Estimates, from a fitted model

It is well established that the ML-estimated formation enthalpy of Cd(AlH4)2 is 0.03 eV per atom.
It is well established that the ML-estimated formation enthalpy of Li2La is 0.02 eV per atom.
It is well established that the ML-estimated formation enthalpy of K4O6 is -1.1 eV per atom.
It is well established that the ML-estimated formation enthalpy of NiRu2 is 0.07 eV per atom.
It is well established that the ML-estimated formation enthalpy of rhombohedral PrOF is -4.2 eV per atom.
It is well established that the ML-estimated formation enthalpy of NaC3 (I4/mcm) is 0.21 eV per atom.
It is well established that the ML-estimated formation enthalpy of La2Ho2Cu3O9 is -2.7 eV per atom.
It is well established that the ML-estimated formation enthalpy of PbI4 is -0.34 eV per atom.
It is well established that the ML-estimated formation enthalpy of Zr2NbCl10 is -1.8 eV per atom.
It is well established that the ML-estimated formation enthalpy of VSbPd2 is -0.48 eV per atom.
It is well established that the ML-estimated formation enthalpy of AgCsTe is -0.71 eV per atom.